A fitted model's guesses for known or invented materials

With ML-DFT-r2SCAN, we obtain for K3Y2ScO6 (C2/m, No. 12) (at 300 K) a lattice thermal conductivity without isotope scattering of 5.9 W/m-K.
Calculations on Al2CrTi2O8 (Pc, No. 7) (at 300 K) with ML-r2SCAN+U yield a lattice thermal conductivity without isotope scattering of 8.9 W/m-K.
With ML-r2SCAN+rVV10, we obtain for Mg5P2Te2 (Cccm, No. 66) (at 300 K) a lattice thermal conductivity without isotope scattering of 1.53 W/m-K.
With ML-DFT-r2SCAN, we obtain for CdAu2F8 (P2_1/c, No. 14) (at 300 K) a lattice thermal conductivity without isotope scattering of 1.17 W/m-K.
With ML-DFT-r2SCAN, we obtain for NaSiO3 (R-3, No. 148) (at 300 K) a lattice thermal conductivity without isotope scattering of 10.7 W/m-K.
With ML-DFT-r2SCAN, we obtain for half-Heusler DyNiSb (temperature: 300) a mean κ_lat at 300 K with no phonon–isotope scattering (r2SCAN phonon BTE) of 9.4 W/m-K.
With ML-DFT-r2SCAN, we obtain for Sc4Ga4O11 (P1, No. 1) a mean κ_lat at 300 K with no phonon–isotope scattering (r2SCAN phonon BTE) of 2.77 W/m-K.
With ML-DFT-r2SCAN, we obtain for Na2HfP2 (Amm2) a mean κ_lat at 300 K with no phonon–isotope scattering (r2SCAN phonon BTE) of 2.73 W/m-K.
With ML-DFT-r2SCAN, we obtain for AuAlSe2 (C2) a mean κ_lat at 300 K with no phonon–isotope scattering (r2SCAN phonon BTE) of 2.65 W/m-K.
Calculations on GaSi3N5 (Pna21) (temperature: 300) with ML-DFT-r2SCAN yield a mean κ_lat at 300 K with no phonon–isotope scattering (r2SCAN phonon BTE) of 38 W/m-K.
Calculations on BeSiN2 (Pna2_1, No. 33) (temperature: 300) with ML-DFT-r2SCAN yield a mean κ_lat at 300 K with no phonon–isotope scattering (r2SCAN phonon BTE) of 156 W/m-K.
With ML-DFT-r2SCAN, we obtain for CsAg3Li12Ge4O16 (I4/m) (at 300 K) a lattice thermal conductivity without isotope scattering of 1.72 W/m-K.